Calculated results with some random noise added

α-quartz SiO2, Hf substituting for Si next to a vacant Si site; approximate HSE06 (remark: Hf_Si–v_Si can rearrange into a lower defect); charge-conserving binding energy for Hf_Si(0) + v_Si(0) → Hf_Si–v_Si(0): 2.32 eV
rutile GeO2 (P42/mnm), single Si atom replacing Ge and Ga on the Ge sublattice on neighbouring sites; approximate HSE06; binding energy of the -1 complex: 0.1 eV
monoclinic HfO2 (P21/c), nearest-neighbour pair of a single Si atom replacing Hf and the O interstitial; approximate HSE06; binding energy (positive if they attract) (Si_Hf(0) + O_i(0) → Si_Hf–O_i(0)): 1.37 eV
hexagonal GaN, C occupying one Ga site directly beside one Fe atom in place of a host Ga atom; approximate HSE06; pair binding energy at total charge +1: 0.32 eV
4H-SiC, O interstitial beside substitutional B on the Si sublattice; approximate HSE06 (remark: B_Si–O_i can rearrange into a lower defect); binding energy for B_Si(-1) + O_i(0) → B_Si–O_i(-1): 0.82 eV
Si-I, As at a Si site next to P substituting for Si; approximate HSE06; stabilization energy of the pair in As_Si(+1) + P_Si(+1) + e⁻ → As_Si–P_Si(+1): 0.07 eV
A-type La2O3, N at a site normally held by O and the N-on-O substitution on neighbouring sites; approximate HSE06 (remark: a level of N_O–N_O may be missing); ε(+2/-2) above the valence band maximum: 2.89 eV
HfZrO4 (Pc), 1NN complex of substitutional Mg on the Hf site with substitutional W on the Hf site, an ordered alloy; approximate HSE06 (remark: some electrons of Mg_Hf–W_Hf(-6) may be the host's own; Mg_Hf–W_Hf(-6) may not be converged; some electrons of W_Hf(-6) may be the host's own; W_Hf(-6) may not be converged; the host may rearrange around W_Hf(-6)); binding energy (positive if they attract) (Fermi level at the conduction band's bottom): -1.06 eV
Al2O3 (C2/m), Br on interstitial sites with charge +1, θ-phase; approximate r2SCAN; hopping barrier for long-range diffusion (along [0 1 0]): 0.16 eV
BN (F-43m), O on the N sublattice adjacent to the C-on-B substitution; approximate HSE06 (remark: C_B–O_N(-3) has rearranged away from the named sites; some electrons of C_B–O_N(-3) may be the host's own); transition level above valence band (-1/-3): 5.63 eV
beta-Ga2O3 (C2/m), substitutional N on the O site and Zn substituting for Ga side by side; approximate HSE06 (remark: the host may rearrange around N_O–Zn_Ga(+4)); thermodynamic +4/+3 level above the valence band: 0.63 eV
hafnon, HfSiO4, complex of F substituting for O and a Hf vacancy; approximate HSE06 (remark: the host may rearrange around F_O–v_Hf(+1)); transition level above valence band (+1/-1): 1.44 eV
ZrO2 (P21/c), Ag interstitial in charge state +2, monoclinic, unpaired electrons: 1; approximate HSE06; activation energy for migration (in all three dimensions): 2.59 eV
zinc-blende GaSb, Te_Sb-V_Ga complex; approximate HSE06; binding energy (positive if they attract) (Fermi level at mid-gap): 1.01 eV
zinc-blende CdTe (F-43m), H at an interstitial site and one H atom in an interstitial position on neighbouring sites; approximate HSE06; fixed-charge binding energy (q = 0): 2.66 eV
zinc-blende AlAs (F-43m), one O atom in place of a host As atom as a nearest neighbour of C substituting for As; approximate HSE06; binding energy (positive if they attract) (between neutral defects): 2.61 eV